Learned estimates of DFT results for possibly hypothetical materials (not simulated directly):

Ti₃Ru₂Ir [P4/mmm] | ML-r²SCAN | unscreened plasma frequency 4.10 eV
C₉H₁₀Br₂N₂O₃ [P1̄], O self-interstitial (Oᵢ) | ML-HSE (remark: further charges may be stable) | (0/+1) charge transition level above the VBM 0.48 eV
YVO4 [I41/a], (001) surface | an ML model of the study of adsorption in HSE06 (starting from r2SCAN+rVV10's structures) | energy of adsorption of CO from the Heyd–Scuseria–Ernzerhof (HSE06) functional -0.26 eV
amorphous W36Nb64 | ML-r²SCAN (remark: a learned potential made the glass) | dens. 11.73 g/cm^3
NaTbV2Bi4O13 [P3m1], O vacancy | ML-HSE (remark: further charges may be stable; 4f levels left out) | (0/+1) charge transition level above the VBM 3.49 eV
amorphous Fe37Co47B16 | ML-r²SCAN (remark: a learned potential made the glass) | formation energy 0.03 eV atom⁻¹
SiO₂/HfO₂ (amorphous, oxide dipole layer with B/Y = 75/25) | ML-r²SCAN (remark: a learned potential made the glass; this method failed a lab check; the HfO2 is largely crystalline) | Vth shift -0.229 V
Ti (0001)/Ru (101̄1) stack, coincidence cell 3 | ML-r2SCAN+rVV10 (remark: this method failed a lab check) | work of separation (WoS) 6.33 J m-2
MgAl₂GeP₄ [I4̄2m] | ML-r2SCAN+rVV10 | electron band mass 0.41 mₑ
Li₂Cr₄GaRuO₁₆ [P2₁2₁2₁] | ML-HSE | predicted Eg 1.80 eV
LaVO4 [P21/c], Mo on V's site, in the growth that favours it most | ML-r2SCAN with HSE06 band edges (remark: further charges may be stable) | defect formation energy at mid-gap -0.99 eV
monolayer PbI2 on Re(0001) | ML-r2SCAN+rVV10 | Wad (unrelaxed) 0.68 J m-2
Ga₂Cd (001) [I4/mmm] | ML-r²SCAN | surface energy γ 0.52 J m-2
HfCdBi₄Te₇S₂ [C2] | ML-r2SCAN+rVV10 (remark: without LO-TO splitting) | ω_max(Γ) 264 cm^-1
P21/c Ag2SiS3(10-1) on Fm-3m SrSe(100) | ML-r2SCAN+rVV10 with HSE06 band edges | valence band offset Ev(film) − Ev(substrate) -0.29 eV
Pt₇Cu/Ga₂AsSb (001) Schottky junction | ML-r2SCAN with HSE06 band edges (remark: this method failed a lab check) | barrier height ΦBn 0.21 eV